Machine-learning estimates for real and hypothetical materials:

Within ML-r²SCAN, a (0 0 1)-oriented CuFNbO3 surface [P-1] (from the bulk band edges) is found to have a valence band maximum below the vacuum level of 7.33 eV. Within ML-HSE06, a (0 1 0)-oriented B3NaO5 surface [P212121] (from the bulk band edges) is found to have a valence band maximum below the vacuum level of 8.58 eV. Within ML-r2SCAN+U, a (0 0 1)-oriented GaMnO5Sm surface [Pbam] (from the bulk band edges) (remark: 4f levels left out) is found to have a valence band maximum below the vacuum level of 6.20 eV. Within ML-HSE06, a (10-10)-oriented AsBaRb surface [P63/mmc] (from the bulk band edges) is found to have a valence band maximum below the vacuum level of 2.10 eV. The (102) surface of Na2PdBr4 [P4/ncc] (from the bulk band edges) was studied in ML-HSE06, where its valence band maximum below the vacuum level equals 6.92 eV. Within ML-HSE06, a (1 0 0)-oriented As3B5S3 surface [Pna21] (from the bulk band edges) is found to have a valence band maximum below the vacuum level of 5.70 eV. a (1 0 -1)-oriented O3TmY surface [C2] (from the bulk band edges) was studied in ML-r²SCAN (remark: 4f levels left out), where its valence band maximum below the vacuum level equals 5.57 eV. The (130) surface of MgTa2N4 [Cmcm] (from the bulk band edges) was studied in ML-r²SCAN, where its valence band maximum below the vacuum level equals 4.85 eV.